crystal, symmetry, functional, estimated band gap [eV]
Cl5FSr3, Cmmm, ML-HSE, 6.63